{"formula": "CaPd2Zn9", "sg": "I41/amd", "xc": "ML-DFT (r2SCAN)", "cohesive energy with spin-orbit coupling [eV/atom]": 2.3}
{"formula": "Ra4ZrN4", "sg": "P-1", "xc": "ML-DFT (r2SCAN)", "cohesive energy with spin-orbit coupling [eV/atom]": 4.2}
{"formula": "TiIrSn", "sg": "Ima2", "xc": "ML-DFT (r2SCAN)", "cohesive energy with spin-orbit coupling [eV/atom]": 5.3}
{"formula": "ZrSc8Si2N3", "sg": "Pbca", "xc": "ML-DFT (r2SCAN)", "cohesive energy with spin-orbit coupling [eV/atom]": 5.6}
{"formula": "CaYScAg6", "sg": "C2/m", "xc": "ML-DFT (r2SCAN)", "cohesive energy with spin-orbit coupling [eV/atom]": 3.3}
{"formula": "La10Sc3Te8Rh3", "sg": "P21/c", "xc": "ML-DFT (r2SCAN)", "cohesive energy with spin-orbit coupling [eV/atom]": 4.9}
{"formula": "CaInGaAl2", "sg": "I4mm", "xc": "ML-DFT (r2SCAN)", "cohesive energy with spin-orbit coupling [eV/atom]": 3.2}
{"formula": "Sr2Ca3Ga7Ir4Pt7", "sg": "P222", "xc": "ML-DFT (r2SCAN)", "cohesive energy with spin-orbit coupling [eV/atom]": 4.8}
{"formula": "Sc3La5S8", "sg": "I4/mmm", "xc": "ML-r²SCAN+rVV10", "cohesive energy with spin-orbit coupling [eV/atom]": 5.9}
{"formula": "Ti2CoIr2CuBi2", "sg": "P3m1", "xc": "ML-DFT (r2SCAN)", "cohesive energy with spin-orbit coupling [eV/atom]": 4.5}
{"formula": "Cu2HfGa", "sg": "Fm-3m", "xc": "ML-r²SCAN+rVV10", "cohesive energy with spin-orbit coupling [eV/atom]": 4.7}
{"formula": "SrSn2Sb", "sg": "P4/mmm", "xc": "ML-r²SCAN+rVV10", "cohesive energy with spin-orbit coupling [eV/atom]": 3.3}
{"formula": "Ca3Pd4As2", "sg": "C2/m", "xc": "ML-DFT (r2SCAN)", "cohesive energy with spin-orbit coupling [eV/atom]": 4.1}
{"formula": "YV2Ge", "sg": "Cmcm", "xc": "ML-DFT (r2SCAN)", "cohesive energy with spin-orbit coupling [eV/atom]": 4.7}
{"formula": "TcFe5Ga4", "sg": "Pmmm", "xc": "ML-DFT (r2SCAN)", "cohesive energy with spin-orbit coupling [eV/atom]": 4.1}
{"formula": "La2Fe2Ni6Pd5Rh", "sg": "P21/m", "xc": "ML-DFT (r2SCAN)", "cohesive energy with spin-orbit coupling [eV/atom]": 4.7}
{"formula": "Ba6Ru2Au", "sg": "C2/m", "xc": "ML-DFT (r2SCAN)", "cohesive energy with spin-orbit coupling [eV/atom]": 3.2}
{"formula": "MgSc2Ti", "sg": "P4mm", "xc": "ML-DFT (r2SCAN)", "cohesive energy with spin-orbit coupling [eV/atom]": 3.6}
{"formula": "Ba2Pt2Si", "sg": "C2/c", "xc": "ML-DFT (r2SCAN)", "cohesive energy with spin-orbit coupling [eV/atom]": 4.6}
{"formula": "ZrTiFe3CoP3", "sg": "P-4m2", "xc": "ML-DFT (r2SCAN)", "cohesive energy with spin-orbit coupling [eV/atom]": 5.1}
{"formula": "NiMg2Ga2", "sg": "P21/m", "xc": "ML-DFT (r2SCAN)", "cohesive energy with spin-orbit coupling [eV/atom]": 2.9}
{"formula": "Ba2PdSbO6", "sg": "Fm-3m", "xc": "ML-DFT (r2SCAN)", "cohesive energy with spin-orbit coupling [eV/atom]": 4.8}
{"formula": "K4SrSi2Te6", "sg": "C2", "xc": "ML-r²SCAN+rVV10", "cohesive energy with spin-orbit coupling [eV/atom]": 3.2}
{"formula": "S2O6Ag2F2", "sg": "P212121", "xc": "ML-r²SCAN+rVV10", "cohesive energy with spin-orbit coupling [eV/atom]": 3.9}